These calculated values have been blurred a little, so none is exact

Q: What does approximate hybrid DFT (HSE06) give for the Ti–Ga complex (Ti(Al)–Ga(Al)) in alpha-Al2O3?
A: The association energy (isolated defects minus complex) for neutral defects is 0 eV.

Task: estimate the approximate hybrid DFT (HSE06) result for the K–Ga complex (K(i)–Ga(Si)) in low quartz (SiO2).
Answer: association energy (isolated defects minus complex) for neutral defects 6.81 eV

Task: estimate the approximate hybrid DFT (HSE06) result for the N–S complex (N(i)–S(O)) in m-HfO2 (remark: S_O–N_i(+1) can rearrange into a lower defect; S_O–N_i can rearrange into a lower defect; N_i can rearrange into a lower defect; a level of S_O–N_i may be missing).
Answer: association energy (isolated defects minus complex) for S(O)^0 + N(i)^1+ -> (S(O)–N(i))^1+ 1.58 eV

Q: What does approximate hybrid DFT (HSE06) give for the H–Zr complex (H(i)–Zr(Ga)) in β-Ga2O3 (C2/m)?
A: The association energy (isolated defects minus complex) for Zr(Ga)^1+ + H(i)^1+ + 2 e⁻ -> (Zr(Ga)–H(i))^0 is 0.59 eV.